A machine-learned model estimated all of the following values to approximate the stated functional; they are not calculations or measurements. Some random noise has been added.

In the ML-estimated HSE06 description of Ge containing one Cu atom in an interstitial position attached to the vacancy-dopant cluster ZnV (remark: all defects neutral), the stepwise interstitial binding energy is about 3.0 eV.
ML-estimated r2SCAN predicts the segregation energy (final minus initial energy as the dopant leaves the semiconductor interior for the best interface site) for the S_i defect at the interface between Lu and Si(001) (remark: an idealized interface) to be about -5.2 eV.
Estimated binding energy (cost of moving the two defects far apart, all species neutral) for La at a site normally held by W and a single H atom replacing Se side by side in monolayer WSe2 (ML-estimated HSE06): 2.0 eV.
What does ML-estimated HSE06 give for the total association energy (energy released when the vacancy and all dopants come together, all species neutral) of the vacancy-dopant cluster Zn2B2V in Si? about 4.7 eV.
Evaluating the bulk-to-interface transfer energy (dopant energy at the best interface site minus that in the semiconductor) for the Mo_i defect at the interface between NbB2 and Si(110) (remark: an idealized interface) with ML-estimated r2SCAN gives -1.6 eV.
When an interstitial Ti atom immediately neighbouring a single W interstitial in WS2 (P63/mmc) is treated with ML-estimated HSE06, the pair binding strength (energy by which the neutral pair lies below its separate neutral constituents) is about 0.77 eV.
For the vanadium interstitial at the SiGe(001) face beneath a layer of Er5Si3 (Mn5Si3 type) (remark: an idealized interface), the minimum segregation energy (interface minus semiconductor interior, at the most favourable site) expected from ML-estimated r2SCAN is -1.7 eV.
This section concerns a film of Ni(111) on TaN(001) (rock salt structure) with 11.4 atoms/nm² of B at the interface (remark: not checked against measurements), whose relaxed separation work (lower of the values for leaving the impurity on the film or on the substrate) in ML-estimated r2SCAN is 2.8 J/m².
The total neutral-cluster binding energy that ML-estimated HSE06 assigns to a vacancy decorated with one N and two Be on adjacent substitutional sites in silicon is about 5.34 eV.
The interface segregation energy for N occupying one Si site where amorphous Zr0.7La0.3O1.85 meets Si(001) (remark: an idealized interface; a learned potential made the glass), according to ML-estimated r2SCAN, is -2.64 eV.
At the ML-estimated HSE06 level, the binding energy (neutral pair relative to its separate neutral parts, positive if bound) for the first-neighbour pair formed by S substituting for Sb and one Li atom in an interstitial position in zinc-blende GaSb is about 0.2 eV.
The ML-estimated HSE06 prediction for the neutral-pair binding energy of the 1NN complex of Ag substituting for Ge with the Ga_Ge substitutional defect in rutile GeO2 is 0.6 eV.
